Estimates only: a machine-learned model predicted what each named method would give, and no value below is a calculation or measurement. Some random noise has been added.

System: Sb on Ge's site next to interstitial Ta in diamond-cubic Ge (Fd-3m); functional: ML-estimated HSE06; binding energy of the complex (neutral pair from neutral constituents, > 0 is attractive): about 0.31 eV.
The predicted cumulative binding energy for the C2N2V complex in diamond-cubic Ge (Fd-3m, no. 227) (remark: all defects neutral), using ML-estimated HSE06, is 3.6 eV.
Density functional theory with ML-estimated HSE06 puts the incremental interstitial binding energy for the complex formed when F at an interstitial site joins the vacancy-dopant cluster B3V in diamond cubic Si (Fd-3m) (remark: all defects neutral) at about 3.2 eV.
For the interstitial trapping energy (energy before capture minus energy after, neutral charge states throughout) of a cluster of four Ga substituted next to a vacancy in diamond cubic Si (Fd-3m, No. 227) with an interstitial vanadium atom attached, ML-estimated HSE06 yields 1.69 eV.
Question: For the calcium–titanium complex (Ca_Si–Ti_i) in Si (silicon), what is the binding energy (positive if they attract) (between neutral defects) in ML-estimated HSE06? Answer: 2.70 eV.
This section concerns the indium-niobium pair (In_Si–Nb_Si) in elemental silicon, whose complex binding energy (> 0 is attractive) for neutral pair from neutral constituents in ML-estimated HSE06 is 1.6 eV.
Within the ML-estimated HSE06 approximation, the attachment energy (one extra neutral interstitial joining a neutral cluster, positive if bound) for the MgV cluster in Si with an extra Pd atom between lattice sites attached takes the value about 3.00 eV.
Going by ML-estimated HSE06, the binding energy of the added interstitial for an interstitial Pt atom trapped by a vacancy with four C on neighbouring lattice sites in silicon (Si) (remark: all defects neutral) should be 1.3 eV.
If ML-estimated HSE06 is used for a dopant-vacancy complex of composition B3AsV in diamond-cubic germanium (Fd3̄m), the resulting total complex binding energy (summed formation energies of the neutral constituents minus that of the neutral cluster) is 2.1 eV.
Note on Sn_Ge-Te_Ge in Ge (germanium): association energy for neutral defects (positive means attraction) with ML-estimated HSE06 is 0.4 eV.
For the complex binding energy for neutral defects (positive means attraction) for a C_Ge-Se_Si pair in zinc-blende Si0.5Ge0.5 (#216, chemically ordered alloy), the ML-estimated HSE06 value is about 1.11 eV.
The ML-estimated HSE06 result for the binding energy (neutral pair from neutral constituents, isolated defects minus complex) of the (Ti_Ge–Zn_Ge) defect complex in α-germanium is 0.06 eV.
